Estimates only: a machine-learned model predicted what each named method would give, and no value below is a calculation or measurement. Some random noise has been added.

[surrogate HSE06] The incremental interstitial binding energy for the complex formed when a single Hf interstitial joins a monovacancy with one Ga substituted in its first shell in silicon (remark: all defects neutral) is 3.08 eV.
For the Sc5Si3 (Mn5Si3 type)/Si(111) heterointerface hosting the As_Si substitutional defect (remark: an idealized interface), the surrogate r2SCAN segregation energy (dopant energy at the best interface site minus that inside the semiconductor) is -1.6 eV.
With surrogate HSE06, the pair binding energy (energy of the isolated neutral defects minus that of the neutral pair) for a single Te atom replacing O as a nearest neighbour of one Li atom in an interstitial position in litharge-type SnO is 0.60 eV.
What does surrogate r2SCAN give for the interfacial segregation energy (energy at the preferred interface site, taking the semiconductor interior as zero) of the B_Si substitutional defect at an interface site in the Pt2Si/Si(111) stack (remark: an idealized interface)? about 0.6 eV.
With the surrogate HSE06 functional, the pair binding energy (neutral charge states, negative if unbound) for the nearest-neighbour configuration of an interstitial N atom and substitutional Al on the In site in zinc-blende InP works out to 1.1 eV.
The table lists the surrogate HSE06 defect-pair binding energy for a single Ta interstitial and substitutional Zn on the Zr site side by side in monoclinic ZrO2 (remark: all defects neutral) as 7.2 eV.
